Estimated by a model fitted to DFT

Fd-3m ZrW2(110) on Fd-3m La2Zr2O7(110); estimated r2SCAN+rVV10 (remark: this method failed a lab check: work of separation); work of separation: 1.58 J/m²
Pm-3m Ti3AlN(111) on P42/mnm TaO2(101); estimated r2SCAN+rVV10; work of separation: 3.68 J/m²
Sn(110)/Ag(100) interface; estimated r2SCAN+rVV10; work of separation: 1.65 J/m²
TiSi(001)/YPd3(110) interface; estimated r2SCAN+rVV10; work of separation: 3.4 J/m²
GaF3(10-14)/MgWO4(110) interface; estimated r2SCAN+rVV10; work of separation: 1.6 J/m²
Ag2BaS2(0001)/CuPN2(100) interface; estimated r2SCAN+rVV10; work of separation: 1.38 J/m²
Nb2GaC(0001)/NaF(100) interface; estimated r2SCAN+rVV10 (remark: this method failed a lab check: work of separation); work of separation: 0.38 J/m²
Pm-3m TbHg(111) on P-3m1 Pr2O2Se(0001); estimated r2SCAN+rVV10 (remark: this method failed a lab check: work of separation); work of separation: 1.61 J/m²
P6/mmm HfB2(0001) on I4/mcm CoSn2(100); estimated r2SCAN+rVV10; work of separation: 3.04 J/m²
CoGe(001)/TiSi2(111) [Fddd] interface; estimated r2SCAN+rVV10; work of separation: 3.56 J/m²
Mg(0001)/Nb3Sn(111) interface; estimated r2SCAN+rVV10; work of separation: 2 J/m²
Pt2Te3(0001)/YTaO4(010) interface; estimated r2SCAN+rVV10 (remark: this method failed a lab check: work of separation); work of separation: 0.38 J/m²
ZnTiO3(0001)/PbSe(111) interface; estimated r2SCAN+rVV10; work of separation: 0.62 J/m²
Cu(001)/Zr-terminated SrZrO3(101) interface; estimated r2SCAN+rVV10 (remark: this method failed a lab check: a work of adhesion's change between two substrates); work of separation: 1.32 J/m²
PdSi(011)/B2O3(01-11) interface; estimated r2SCAN+rVV10 (remark: this method failed a lab check: work of separation); work of separation: 0.41 J/m²
I41/amd BaCu2O2(001) on Pca21 CoAsS(100); estimated r2SCAN+rVV10; work of separation: 1.24 J/m²
Pnma MoGe2(101) on Fd-3m C(100); estimated r2SCAN+rVV10 (remark: this method failed a lab check: work of separation); work of separation: 3.61 J/m²
AgCl(100)/LaCuOS(101) interface; estimated r2SCAN+rVV10; work of separation: 0.93 J/m²
SmSI(0001)/YF3(101) interface; estimated r2SCAN+rVV10; work of separation: 0.22 J/m²
Pnma Sb2S3(100) on Fm-3m Li2Te(111); estimated r2SCAN+rVV10; work of separation: 0.3 J/m²
PdGe(011)/Ti3Se4(11-20) interface; estimated r2SCAN+rVV10; work of separation: 0.76 J/m²
Ti(10-10)/ε-GaSe(0001) interface; estimated r2SCAN+rVV10 (remark: this method failed a lab check: work of separation); work of separation: 2.26 J/m²
Pt(001)/Ta2Si(101) interface; estimated r2SCAN+rVV10 (remark: this method has passed no lab check, and failed one on pairs that react); work of separation: 5.34 J/m²
Fd-3m YRh2(110) on Cmc21 Si2N2O(100); estimated r2SCAN+rVV10 (remark: this method failed a lab check: work of separation); work of separation: 3.28 J/m²
HfGe2(001)/TaMoN(001) interface; estimated r2SCAN+rVV10; work of separation: 1.58 J/m²
PdCu3(111)/YMg(100) interface; estimated r2SCAN+rVV10; work of separation: 3.04 J/m²
LaNi2(110)/AlB2(0001) interface; estimated r2SCAN+rVV10; work of separation: 3.68 J/m²
Ce(001)/TiO2-terminated SrTiO3(001) interface; estimated r2SCAN+rVV10 (remark: this method failed a lab check: a work of adhesion's change between two substrates); work of separation: 2.46 J/m²
TaB2(10-11)/BaPd(010) interface; estimated r2SCAN+rVV10; work of separation: 1.47 J/m²
Pnma Pt3Ge2(100) on Pm-3n Mo3Ge(110); estimated r2SCAN+rVV10; work of separation: 4.15 J/m²
P63/m Nb3S4(11-20) on Pmn21 Ag3PSe4(010); estimated r2SCAN+rVV10 (remark: this method failed a lab check: work of separation); work of separation: 0.52 J/m²
Pnma ZrGe(010) on Fm-3m Cs2PbCl6(110); estimated r2SCAN+rVV10 (remark: this method failed a lab check: work of separation); work of separation: 1.74 J/m²